Values estimated by a neural network for possibly hypothetical materials (not simulated directly):

| crystal | space group | theory | degree of spin polarization of the current [%] |
|---|---|---|---|
| CeRh₂P₂ | I4/mmm | ML-DFT-r2SCAN | -12 |
| Hf₂TiCo₄Si₄ | Immm | ML-DFT-r2SCAN | 12 |